| Formula | Theory | Remark | Work of separation [J/m²] |
|---|---|---|---|
| Mg$_{4}$Ta$_{2}$O$_{9}$ (0001) (P$\bar{3}$c1)/Ba$_{2}$TiSi$_{2}$O$_{8}$ (100) (P4bm) junction | ML-r²SCAN+rVV10 | this method failed a lab check | 1.3 |
| F-43m AlAs(110) on P-3m1 Ba3MgNb2O9(11-20) | ML-r²SCAN+rVV10 | this method failed a lab check | 1.3 |
| TaB$_{2}$ (0001) (P6/mmm)/LaYO$_{3}$ (100) (Pnma) junction | ML-r²SCAN+rVV10 | this method failed a lab check | 2.2 |
| Ba$_{3}$MgNb$_{2}$O$_{9}$ (10$\bar{1}$2) (P$\bar{3}$m1)/AlInAs$_{2}$ (100) (P$\bar{4}$m2) [zincblende (110)] junction | ML-r²SCAN+rVV10 | this method failed a lab check | 1.1 |
| InTe (111) (Fm$\bar{3}$m)/BN (110) (F$\bar{4}$3m) junction | ML-r²SCAN+rVV10 | this method failed a lab check | 0.4 |
| Pm-3m TlCl(110) on Fd-3m C(100) | ML-r²SCAN+rVV10 | this method failed a lab check | 0.9 |
| Cu$_{2}$WS$_{4}$ (001) (I$\bar{4}$2m)/BaGeO$_{3}$ (001) (P2$_{1}$2$_{1}$2$_{1}$) junction | ML-r²SCAN+rVV10 | this method failed a lab check | 0.3 |
| MoTe$_{2}$ (0001) (P6$_{3}$/mmc)/GaP (100) (F$\bar{4}$3m) junction | ML-r²SCAN+rVV10 | this method failed a lab check | 0.4 |
| TiTc (110) (Pm$\bar{3}$m)/SnWO$_{4}$ (010) (Pnna) junction | ML-r²SCAN+rVV10 | this method failed a lab check | 1.7 |
| CdF$_{2}$ (110) (Fm$\bar{3}$m)/RbSmO$_{2}$ (10$\bar{1}$4) (R$\bar{3}$m) junction | ML-r²SCAN+rVV10 | this method failed a lab check | 1.3 |
| Cmcm ZrSi2(010) on I-42d CuGaSe2(110) | ML-r²SCAN+rVV10 | this method failed a lab check | 1.8 |
| Ti$_{2}$Se (010) (Pnnm)/Ir$_{3}$Si (101) (I4/mcm) junction | ML-r²SCAN+rVV10 | this method failed a lab check | 4.4 |
| TiN (100) (Fm$\bar{3}$m)/PmPo (100) (Fm$\bar{3}$m) junction | ML-r²SCAN+rVV10 | this method failed a lab check | 0.9 |
| Hf$_{2}$S (10$\bar{1}$2) (P6$_{3}$/mmc)/VN (100) (Fm$\bar{3}$m) junction, lattice match 2 | ML-r²SCAN+rVV10 | this method failed a lab check | 3.3 |
| Zr (10$\bar{1}$1) (P6$_{3}$/mmc)/AuZn (100) (Pm$\bar{3}$m) junction | ML-r²SCAN+rVV10 | this method failed a lab check | 3.8 |
| Cmcm Pd3Te2(010) on Pm-3m BaNbO3(111) | ML-r²SCAN+rVV10 | this method failed a lab check | 2.8 |